Properties predicted by machine learning for known or invented materials:

We ran ML-r2SCAN+rVV10 on Ti3Ga2Sb2Te5Se6 (R-3m) and found that its Drude plasma frequency is 1.0 eV.